Surrogate-model predictions

Ba(110) bonded to ZnTiO3(0001); ML-r²SCAN+rVV10 (remark: this method failed a lab check: a work of adhesion's change between two substrates); W_sep 1.76 J m⁻²
Ba(110) on BiOCl(001) (matlockite structure); ML-r²SCAN+rVV10 (remark: this method failed a lab check: a work of adhesion's change between two substrates); W_sep 0.94 J m⁻²
film of hexagonal BaNiO3(10-10) on orthorhombic Mg2PN3(100); ML-r²SCAN+rVV10; W_sep 1.15 J m⁻²
film of orthorhombic NiB(111) on tetragonal Ag2BaGeS4(110); ML-r²SCAN+rVV10 (remark: this method failed a lab check: work of separation); W_sep 1 J m⁻²
film of cubic NbIr3(100) on tetragonal NbIr(110); ML-r²SCAN+rVV10; W_sep 7.26 J m⁻²
P63/mmc Hf3Al3C5(0001) on Fm-3m Al(100); ML-r²SCAN+rVV10; W_sep 2.33 J m⁻²
film of hexagonal Ta2AlC(0001) on cubic BaMoO3(110); ML-r²SCAN+rVV10; W_sep 2.82 J m⁻²
Pm-3m Fe4N(100) on Fm-3m Ir(111); ML-r²SCAN+rVV10; W_sep 5.78 J m⁻²
Cmcm Y3Ge4(001) on R-3m TlBiTe2(0001); ML-r²SCAN+rVV10 (remark: this method failed a lab check: work of separation); W_sep 0.78 J m⁻²
film of cubic Ac(111) on monoclinic Gd3BiO3(20-1); ML-r²SCAN+rVV10 (remark: this method failed a lab check: work of separation); W_sep 2.11 J m⁻²
Pnma Cr3C2(100) on Fm-3m PaAs(100); ML-r²SCAN+rVV10; W_sep 3.48 J m⁻²
film of cubic TmTl(111) on hexagonal BeO(10-10); ML-r²SCAN+rVV10 (remark: this method failed a lab check: work of separation); W_sep 1.48 J m⁻²
film of cubic NiMnSb(111) on cubic Cu(100); ML-r²SCAN+rVV10; W_sep 2.82 J m⁻²
film of cubic LaZn(100) on orthorhombic Sr2In2O5(100); ML-r²SCAN+rVV10 (remark: this method failed a lab check: work of separation); W_sep 3.83 J m⁻²
film of cubic TiN(100) on orthorhombic IrSi(101); ML-r²SCAN+rVV10; W_sep 1.9 J m⁻²
Fm-3m Au(110) on P63mc ZnS(10-10); ML-r²SCAN+rVV10 (remark: this method failed a lab check: work of separation); W_sep 1.02 J m⁻²
film of tetragonal TaP(103) on orthorhombic TiSi(110); ML-r²SCAN+rVV10; W_sep 2.55 J m⁻²
Fm-3m PbF2(111) on I41/amd Mg2NF(101); ML-r²SCAN+rVV10; W_sep 0.97 J m⁻²
P63/mmc Ru(0001) on Fm-3m Ca(110); ML-r²SCAN+rVV10; W_sep 2.54 J m⁻²
film of cubic TiC(100) on hexagonal AlTi4N3(0001); ML-r²SCAN+rVV10; W_sep 4.36 J m⁻²
film of hexagonal LaCu2(0001) on rhombohedral NaHF2(01-12); ML-r²SCAN+rVV10 (remark: this method failed a lab check: work of separation); W_sep 0.34 J m⁻²
film of orthorhombic TiSi(210) on cubic CsPbF3(110); ML-r²SCAN+rVV10 (remark: this method failed a lab check: work of separation); W_sep 0.96 J m⁻²
film of orthorhombic Cu3Ge(100) on hexagonal PbI2(0001); ML-r²SCAN+rVV10 (remark: this method failed a lab check: work of separation); W_sep 0.32 J m⁻²
film of cubic Ta3Al2C(100) on orthorhombic HfSi(210); ML-r²SCAN+rVV10; W_sep 3.31 J m⁻²